Rough figures, taken from calculations and perturbed at random

HfSiO4 (I41/amd), migration of interstitial Cu, zircon-type, charge +1
functional: approximate HSE06
migration barrier (along [0 0 1]): 0.28 eV

silicon, O_Si-V_Si pair with charge 0, unpaired electrons: 2
functional: approximate r2SCAN
remark: If the spin changes on the way, to 0 unpaired electrons, the barrier in r2SCAN could be as low as 1.97 eV; If the spin changes on the way, to 0 unpaired electrons, the barrier in HSE06 could be as low as 2.16 eV; In r2SCAN, in the smaller cell, this record's own spin lies at only 1.89 eV at the highest saddle of the path with 0 unpaired electrons
migration barrier (in all three dimensions): 2.19 eV

TiO2 (I41/amd), Sb migration by the interstitial mechanism, anatase, charge +5
functional: approximate r2SCAN
remark: In r2SCAN a form with the displaced host atom further from the guest, or the host further rearranged, lies up to 0.4 eV below the lowest compact form
migration enthalpy (in all three dimensions): 2.46 eV

diamond, vacancy-assisted S on C sites (with V_C) with charge 0
functional: approximate r2SCAN
remark: The program warned of excitonic_instability at the lowest form or on the highest hop, so an electronic state may not be the lowest
energy barrier for diffusion (excluding formation) (in all three dimensions): 8.07 eV

β-Ga2O3, +1 state of interstitially diffusing Ni, unpaired electrons: 1
functional: approximate r2SCAN
hopping barrier for long-range diffusion (along [0 1 0]): 0.05 eV

Cu (Fm-3m), Cr_Cu bound to a nearest-neighbour Cu vacancy, fcc
functional: approximate r2SCAN
activation energy for migration (in all three dimensions): 0.48 eV

GaN, mobile interstitial Ta in the +3 charge state, wurtzite
functional: approximate HSE06
remark: In r2SCAN a form with the displaced host atom further from the guest, or the host further rearranged, lies up to 0.2 eV below the lowest compact form
migration barrier (within the (0 0 1) plane): 1.28 eV

bixbyite Sc2O3, Hf_int^+2, unpaired electrons: 2
functional: approximate HSE06
migration barrier (in all three dimensions): 2.04 eV

GaAs (F-43m), O on interstitial sites, q = 0, zinc-blende
functional: approximate r2SCAN
migration energy (in all three dimensions): 1.43 eV

tetragonal ZrO2, interstitially diffusing Cl with charge -1
functional: approximate r2SCAN
remark: The r2SCAN search in the smaller supercell gave a path whose top lies 0.7 eV above this path's highest saddle in that same cell; With this defect the whole of the smaller supercell can distort from the tetragonal structure, and fall in r2SCAN by 1.8 eV; The lowest form's or the saddle's largest moves, in the smaller cell and then in HSE06, add up to over 0.8 Å, so HSE06's value is less sure
migration barrier (within the (0 0 1) plane): 1.23 eV

In2O3 (Ia-3), Cr_i in the +3 charge state, bixbyite, unpaired electrons: 3
functional: approximate HSE06
remark: r2SCAN's barrier changed by -0.30 eV from the smaller supercell to the larger, so it may not be converged in the cell's size
migration barrier (in all three dimensions): 2.12 eV

Y3Al5O12, Li in interstitial configuration in the +1 charge state, garnet
functional: approximate r2SCAN
migration enthalpy (in all three dimensions): 0.36 eV

HfO2, interstitial N with charge -3, polar orthorhombic
functional: approximate r2SCAN
remark: r2SCAN's barrier changed by -0.35 eV from the smaller supercell to the larger, so it may not be converged in the cell's size
diffusion barrier (along [0 0 1]): 1.29 eV

bulk 2H-WS2, diffusing Mo interstitials with charge +1, unpaired electrons: 5
functional: approximate r2SCAN
remark: r2SCAN's barrier changed by -0.10 eV from the smaller supercell to the larger, so it may not be converged in the cell's size
rate-limiting migration barrier (within the (0 0 1) plane): 0.61 eV

AlAs (F-43m), interstitial Ca diffusion, zinc-blende, charge +2
functional: approximate r2SCAN
migration barrier (in all three dimensions): 1.27 eV

InP (F-43m), Mg migration by the interstitial mechanism, zinc-blende, charge +2
functional: approximate r2SCAN
long-range migration barrier (in all three dimensions): 0.77 eV

ZnS (F-43m), Ca migration by the interstitial mechanism, zinc-blende, charge +2
functional: approximate HSE06
rate-limiting migration barrier (in all three dimensions): 0.99 eV

Co (P63/mmc), Ti hopping via vacancies, hcp, on Co's site, paired with a vacancy of Co
functional: approximate r2SCAN
migration barrier (in all three dimensions): 1.27 eV

BeO (P63mc), Ru(i)(+1), wurtzite, unpaired electrons: 1
functional: approximate HSE06
migration energy (within the (0 0 1) plane): 1.07 eV

YOF, Si_int [+4], rhombohedral
functional: approximate HSE06
remark: In r2SCAN a form with the displaced host atom further from the guest, or the host further rearranged, lies up to 0.3 eV below the lowest compact form; In r2SCAN the search met a form with two or more host atoms on other elements' sites, 2.6 eV under the path's top; The r2SCAN search in 96 sites also met a path whose top is at only about 1.6 eV; The lowest form's or the saddle's largest moves, in the smaller cell and then in HSE06, add up to over 0.8 Å, so HSE06's value is less sure
rate-limiting migration barrier (within the (0 0 1) plane): 2.19 eV

GeO2 (P42/mnm), Hf atom at an interstitial site with charge +4, rutile
functional: approximate r2SCAN
remark: In r2SCAN a form with the displaced host atom further from the guest, or the host further rearranged, lies up to 0.7 eV below the lowest compact form
migration energy (along [0 0 1]): 1.87 eV

SiC, N_int [0], 3C, unpaired electrons: 1
functional: approximate r2SCAN
rate-limiting migration barrier (in all three dimensions): 1.87 eV

wurtzite zinc oxide, vanadium hopping between interstitial positions, q = +2, unpaired electrons: 3
functional: approximate r2SCAN
remark: In r2SCAN a form with the displaced host atom further from the guest, or the host further rearranged, lies up to 0.2 eV below the lowest compact form; At the lowest form or the saddle a carrier is only weakly bound, and spreads over much of the supercell
migration energy in the (0 0 1) plane: 1.28 eV